Properties predicted by machine learning:

amorphous Mo₇₈Ti₈Si₁₄ (at.%) | ML-r2SCAN (remark: a learned potential made the glass) | density 8.8 g/cm³
amorphous Zr₄₇Ti₂₈Ni₂₅ (at.%) | ML-r2SCAN (remark: a learned potential made the glass) | density 6.5 g/cm³
amorphous Mg₃₁Bi₂₂Sb₂₂Te₂₅ (at.%) | ML-r²SCAN+rVV10 (remark: a learned potential made the glass) | density 5.6 g/cm³
amorphous Co₅₉W₄₁ (at.%) | ML-r2SCAN (remark: a learned potential made the glass) | density 14.3 g/cm³
amorphous Zr₀.₇₆Sr₀.₂₄O₁.₁₃₂N₀.₄₁₉ | ML-r²SCAN+rVV10 (remark: a learned potential made the glass) | density 5.2 g/cm³
amorphous (Al₂O₃)₀.₆₆₁(HfO₂)₀.₁₇₄(La₂O₃)₀.₀₇₈(ZrO₂)₀.₀₈₇ | ML-r²SCAN+rVV10 (remark: a learned potential made the glass) | density 4.5 g/cm³
amorphous P10Ga38Te41Ge11 | ML-r²SCAN+rVV10 (remark: a learned potential made the glass) | density 5.2 g/cm³
amorphous Al57W32Hf11 oxide | ML-r²SCAN+rVV10 (remark: a learned potential made the glass) | density 5.2 g/cm³
amorphous Ge₇₁As₁₁Te₁₈ (at.%) | ML-r²SCAN+rVV10 (remark: a learned potential made the glass) | density 5.3 g/cm³
amorphous Al₀.₆₅Zr₀.₂Zn₀.₁₅O₁.₃₉₂N₀.₀₈₉ | ML-r²SCAN+rVV10 (remark: a learned potential made the glass) | density 4.0 g/cm³
amorphous (HfO₂)₀.₄₄₄(ZnO)₀.₃₃₉(In₂O₃)₀.₁₇(SnO₂)₀.₀₄₇ | ML-r²SCAN+rVV10 (remark: a learned potential made the glass) | density 7.7 g/cm³
amorphous (SiO₂)₀.₇₁(Y₂O₃)₀.₂₉ | ML-r²SCAN+rVV10 (remark: a learned potential made the glass) | density 3.8 g/cm³
melt-quenched amorphous Si–La–Al–O–N (17.4 at.% Si, 17 at.% La, 3.4 at.% Al, 55.3 at.% O and 6.8 at.% N) | ML-r²SCAN+rVV10 (remark: a learned potential made the glass) | density 4.6 g/cm³
amorphous (La₂O₃)₀.₂₈₂(HfO₂)₀.₅₅₁(ZrO₂)₀.₁₆₇ | ML-r²SCAN+rVV10 (remark: a learned potential made the glass) | density 7.4 g/cm³
amorphous Ga23Te58S19 | ML-r²SCAN+rVV10 (remark: a learned potential made the glass) | density 5.0 g/cm³
amorphous Sb47Y27Zn26 oxide | ML-r²SCAN+rVV10 (remark: a learned potential made the glass) | density 5.8 g/cm³
amorphous Hf50Y36Pb14 oxide | ML-r²SCAN+rVV10 (remark: a learned potential made the glass) | density 7.9 g/cm³
amorphous As₈₂P₄N₁₄ (at.%) | ML-r2SCAN (remark: a learned potential made the glass) | density 4.5 g/cm³
amorphous Ca₄₈Ti₄₂La₁₀ (at.%) | ML-r2SCAN (remark: a learned potential made the glass) | density 2.8 g/cm³
amorphous (SrO)₀.₆₈₄(Al₂O₃)₀.₁₈₄(B₂O₃)₀.₁₃₂ | ML-r²SCAN+rVV10 (remark: a learned potential made the glass) | density 3.8 g/cm³
amorphous (SiO₂)₀.₆₅₃(BaO)₀.₂₁₁(Al₂O₃)₀.₀₅₃(ZrO₂)₀.₀₈₄ | ML-r²SCAN+rVV10 (remark: a learned potential made the glass) | density 3.3 g/cm³
amorphous (Al₂O₃)₀.₄₆(SrO)₀.₃₅(SiO₂)₀.₁₉ | ML-r²SCAN+rVV10 (remark: a learned potential made the glass) | density 3.3 g/cm³
amorphous Co₅₄Zr₁₃B₃₃ (at.%) | ML-r2SCAN (remark: a learned potential made the glass) | density 7.6 g/cm³
amorphous W₄₉Si₂₆B₉P₁₆ (at.%) | ML-r2SCAN (remark: a learned potential made the glass) | density 11.9 g/cm³
amorphous In₆Te₅₁S₄₃ (at.%) | ML-r²SCAN+rVV10 (remark: a learned potential made the glass) | density 4.6 g/cm³
amorphous Fe63Co17P11B9 | ML-r2SCAN (remark: a learned potential made the glass) | density 7.4 g/cm³
amorphous Fe55Ta21Nb18Zr6 | ML-r2SCAN (remark: a learned potential made the glass) | density 10.2 g/cm³
amorphous (P₂O₅)₀.₅₆₄(Lu₂O₃)₀.₁₄₅(TiO₂)₀.₂₉₁ | ML-r²SCAN+rVV10 (remark: a learned potential made the glass) | density 3.6 g/cm³
amorphous (Al₂O₃)₀.₅₂(B₂O₃)₀.₄₈ | ML-r²SCAN+rVV10 (remark: a learned potential made the glass) | density 2.6 g/cm³
amorphous Sb33Ge6Se51S10 | ML-r²SCAN+rVV10 (remark: a learned potential made the glass) | density 4.8 g/cm³
amorphous Al42Zr31Ba27 oxynitride with 13% N | ML-r²SCAN+rVV10 (remark: a learned potential made the glass) | density 4.5 g/cm³
amorphous Zr76Si18Hf6 oxide | ML-r²SCAN+rVV10 (remark: a learned potential made the glass) | density 5.2 g/cm³